Estimates from a network trained on simulations for materials that may not exist (not simulated directly):

compound & space group & theory & CIE L* \\
\hline
Ca2AsSn5 & Pbam & ML-DFT (r2SCAN) & 90.8 \\